Estimates from a network trained on simulations for real and hypothetical materials

1. C12H11ZnIN3S2 (space group P-1, no. 2): ML-r2SCAN+rVV10 electron band mass 7.5 mₑ
2. K3Be3Si2As3O16 (space group Pna21), (100) surface: ML-r2SCAN ionisation energy 6.16 eV
3. Y6GeAs2Se3 (space group C2/m, no. 12), interstitial yttrium diffusion, path: the easiest: ML-r2SCAN on a learned potential's paths migration energy barrier 1.22 eV
4. MgSnN2 (space group Pna21), Sn on Mg's site: ML-HSE06 (remark: further charges may be stable) donor level (+/0) above Ev 2.25 eV
5. Sc6Ga2O(111) slab (space group Fm-3m, no. 225): ML-r2SCAN E_vac − EF 3.73 eV
6. LaY11 (space group P6/mmm, no. 191): ML-r2SCAN E_f 0.06 eV atom⁻¹
7. Al2Ti2O7 (space group Fd-3m, no. 227), migration of the aluminum vacancy, ion charge: 3, path: the easiest: ML-r2SCAN+U on a learned potential's paths migration energy barrier 1.50 eV
8. amorphous La51Si45B4 oxide: ML-r2SCAN with HSE06's shift (remark: a learned potential made the glass; this method failed a lab check) estimated Tauc bandgap Eg 6.19 eV
9. Se0.71As0.2Ge0.06Ga0.03 glass: ML-r2SCAN with HSE06's shift (remark: a learned potential made the glass; this method failed a lab check) estimated Tauc bandgap Eg 1.59 eV
10. Ba2Cr3In2Sn3C3 (space group Pnma): ML-r2SCAN E_f -0.22 eV atom⁻¹
11. Hf2BeB3 (space group P-6m2), (11-20) surface: ML-r2SCAN E_vac − EF 4.05 eV
12. amorphous Hf32Se46Te22: ML-r2SCAN+rVV10 (remark: a learned potential made the glass) ΔE_form -1.10 eV atom⁻¹
13. InP(110)/MnTiO3(01-12), lattice match 2: ML-r2SCAN+rVV10 with HSE06 band edges valence-band offset (film minus the substrate) 0.93 eV
14. boron calcium oxynitride glass (Ca/(B+Ca) = 0.46, N/(N+O) = 0.5): ML-r2SCAN with HSE06's shift (remark: a learned potential made the glass; this method failed a lab check) estimated Tauc bandgap Eg 4.49 eV
15. Sb(0001) bonded to RuO2(101): ML-r2SCAN+rVV10 (remark: this method failed a lab check) work of separation (WoS) 0.79 J m-2
16. Ni3Sn4(100)/BaMg2Bi2(0001): ML-r2SCAN+rVV10 with HSE06 band edges (remark: this method failed a lab check) Ec − EF at the interface 0.52 eV
17. amorphous As28Ge7Mg5S60: ML-r2SCAN+D3 (remark: a learned potential made the glass) energy of formation per atom -0.20 eV atom⁻¹
18. SiO2/HfO2 (amorphous, dipole layer: Cu oxide, cation dose: 3.6×10¹⁴/cm²): ML-r2SCAN (remark: a learned potential made the glass; this method failed a lab check; the HfO2 is largely crystalline) Vt shift -0.500 V
19. K2Cr2O7 (space group C2/c): ML-r2SCAN hole effective mass mh* 21.3 mₑ
20. Se0.6Ga0.21Nb0.12Te0.07 glass: ML-r2SCAN+rVV10 (remark: a learned potential made the glass) gravimetric density 4.80 g/cm^3
21. ordered Li3AgSe1.5S0.5 (space group I4/mcm, no. 140): ML-DD-r2SCANH estimated Eg 3.06 eV
22. S0.43Te0.3As0.27 glass: ML-r2SCAN+rVV10 (remark: a learned potential made the glass) ΔE_form 0.02 eV atom⁻¹
23. Ti3V2N5 (space group P2/c, no. 13): ML-r2SCAN estimated Eg 0.00 eV
24. LiSc6PdAu2O9 (space group P2/m, no. 10), (Li_Pd + Pd_Li) defect complex, charge: 0: ML-r2SCAN energy required to interchange two atoms on nearby lattice sites 0.65 eV
25. amorphous Al46Hf37Si10La7 oxide: ML-r2SCAN+rVV10 (remark: a learned potential made the glass) ΔE_form -3.43 eV atom⁻¹
26. Mo (space group Im-3m), dilute Zn solute: ML-r2SCAN solution energy relative to the elemental solute 0.47 eV
27. Nd2(N2O4)3·6H2O (space group P-1, no. 2): ML-r2SCAN+rVV10 modulus of elasticity in shear 12.1 GPa
28. I4/mcm Hf2Si(211) on Fm-3m SrF2(111): ML-r2SCAN+rVV10 with HSE06 band edges (remark: this method failed a lab check) Ec − EF at the interface 2.18 eV
29. Si0.8Y0.16Ba0.04O1.88 glass: ML-r2SCAN+rVV10 (remark: a learned potential made the glass) elastic modulus 67 GPa
30. SrRhCuSb (space group P4/nmm), (103) surface: ML-PBEsol E_vac − EF 3.49 eV
31. Li2Sn(OH)6 (2L): ML-r2SCAN+rVV10 (remark: this method failed a lab check) interlayer separation energy 0.463 J m-2
32. Y7C3OI6 (space group Pmma): ML-r2SCAN+rVV10 E_f -1.51 eV atom⁻¹